{"formula": "H dissolved in Rh at 600 K", "xc": "ML-DFT-r2SCAN", "free energy of grain boundary segregation [eV]": -0.38}
{"formula": "film of CrSi on BAs(001)", "xc": "ML-r2SCAN with HSE06 band edges", "remark": "this method failed a lab check", "n-SBH [eV]": 1.26}
{"formula": "Ga₂NaKH₈", "sg": "R3̄m", "xc": "ML-DFT-HSE06", "predicted electronic band gap [eV]": 5.95}
{"formula": "P63/mmc MoS2(0001) on P-6m2 InSe(0001)", "xc": "ML-r2SCAN+rVV10", "remark": "this method failed a lab check", "ideal work of separation (W_sep) [J/m²]": 0.26}
{"formula": "Ag2BiSe3", "sg": "P-1", "case": "(212) surface", "xc": "ML-DFT-r2SCAN", "surface energy σ [J/m²]": 0.29}
{"formula": "Hf₅YBaCs₁₁As₁₂", "sg": "P1", "xc": "ML-DFT-r2SCAN", "remark": "without LO-TO splitting", "highest optical phonon frequency at Γ [cm⁻¹]": 271}
{"formula": "PbSrS₂", "sg": "Cm", "xc": "ML-DFT-HSE06", "high-frequency relative permittivity": 7.37}
{"formula": "HgGaBa₂BO₆", "sg": "Aea2", "xc": "ML-DFT-r2SCAN", "modulus of rigidity [GPa]": 28.6}
{"formula": "La₂SnCl₂(0001) surface", "sg": "P3̄m1", "xc": "ML-r2SCAN+rVV10", "ionization potential (IP) [eV]": 4.00}
{"formula": "Ta₄SrO₁₁", "sg": "P6₃22", "case": "Va_Sr migration, ion charge: 2, path: the easiest", "xc": "ML-HSE06 on a learned potential's paths", "diffusion energy barrier [eV]": 2.24}
{"formula": "CrMnAsF", "sg": "P4/nmm", "xc": "ML-r2SCAN+rVV10", "predicted electronic band gap [eV]": 0.00}
{"formula": "1L-MoS₂ on a Bi(0001) electrode", "xc": "ML-r2SCAN+rVV10 with HSE06 band edges", "remark": "this method failed a lab check", "n-SBH [eV]": 0.18}
{"formula": "CaCuMgF6", "sg": "C2/c", "xc": "ML-DFT-HSE06", "predicted electronic band gap [eV]": 4.83}
{"formula": "PtCo(0001) surface", "sg": "R3̄m", "xc": "an ML model of the study of adsorption in HSE06+D4 (starting from r2SCAN+rVV10's structures)", "E_ads(S) from HSE06+D4 [eV]": -0.85}
{"formula": "Mg₃SbPO₈", "sg": "P2₁/c", "case": "at 300 K", "xc": "ML-r2SCAN+U", "isotopically pure κph [W/m-K]": 8.5}
{"formula": "In0.125Ga0.875As0.1875Sb0.8125/GaSb on InAs(001)", "xc": "ML-HSE06 + spin-orbit coupling", "remark": "this method failed a lab check", "valence band discontinuity ΔEv (positive if higher in the first layer) [eV]": -0.06}